Estimated by a model fitted to DFT

α-Al2O3, Ba on Al's site next to N on O's site
functional: ML-predicted HSE06
remark: shallow levels aren't counted
+3/+2 thermodynamic level below the CBM: 7.38 eV

polar orthorhombic HfO2, single Cu interstitial and a single Hf vacancy side by side
functional: ML-estimated HSE06
remark: shallow levels aren't counted
+2/+1 transition level relative to the CBM (downward): 5.08 eV

wurtzite ZnO (space group P63mc), S-on-O substitution and a single Fe interstitial on neighbouring sites
functional: ML-estimated HSE06
remark: shallow levels aren't counted
+2/+1 thermodynamic level below the CBM: 1.17 eV

monoclinic ZrO2, As substituting for O directly beside the H_i defect
functional: ML-HSE06
remark: shallow levels aren't counted
E_C − ε(+8/+6): 4.53 eV